Please note that all values here are machine-learned estimates of the indicated method's results, not actual calculations or measurements. Some random noise has been added.

Based on surrogate hybrid DFT (HSE06), the binding energy (positive if they attract) (between neutral defects) for a defect pair of a ruthenium interstitial defect and substitutional barium (Ru_i–Ba_Ge) in α-germanium is estimated at 2.2 eV.
Modelling the bismuth-on-Si substitution at an interface site in the tungsten/silicon (001) stack (remark: an idealized interface) with surrogate DFT (r2SCAN), one finds that the segregation energy is about -1.30 eV.
For reference, the surrogate DFT (r2SCAN) best-site segregation energy for the trinickel silicide (Cu3Au type)/SiGe (001) heterointerface hosting the arsenic-on-Si substitution (remark: an idealized interface) is about -0.60 eV.
The surrogate hybrid DFT (HSE06) value of the association energy (positive = bound) for neutral defects for the (Zn_Si + Nb_i) complex in Si is 2.2 eV.
Evaluating the E_bind (energy cost of separating the pair) for neutral defects for interstitial Pd next to interstitial Zn in rutile GeO2 (P42/mnm) with surrogate hybrid DFT (HSE06) gives 0.60 eV.
The surrogate hybrid DFT (HSE06) number for the binding energy (positive if they attract) (between neutral defects) of Sn on Mo's site next to interstitial Cl in 2H-MoS2 (P63/mmc) is 0.3 eV.
The segregation energy obtained with surrogate DFT (r2SCAN) for ruthenium at an interstitial site at an interface site in the a-Dy$_{0.6}$Hf$_{0.4}$O$_{1.7}$/SiGe$_{3}$ (001) stack (remark: an idealized interface; a learned potential made the glass) is -1.28 eV.
In the case of the N-Cu pair (N_Si–Cu_i) in Si, the pairing energy for neutral pair from neutral constituents (positive means attraction) from surrogate hybrid DFT (HSE06) is 1.6 eV.
The value we adopt for the surrogate hybrid DFT (HSE06) pairing energy for neutral pair from neutral constituents (energy cost of separating the pair) of a complex of Te incorporated on the O sublattice and a Cu interstitial in tetragonal SrTiO$_3$ (I4/mcm, #140) is 0.4 eV.
Property: binding energy of the complex (neutral defects, energy released on pairing); system: the Ag–Pd complex (Ag_Si–Pdᵢ) in zinc-blende SiGe (alloy in an ordered configuration); surrogate hybrid DFT (HSE06) value: 1.5 eV.
